Within ML-hybrid DFT (HSE06), Rh on Si's site in Be2Si2AsP3 [C2] (remark: further charges may be stable) is found to have a trap level Et − Ev (0/-) of 1.07 eV.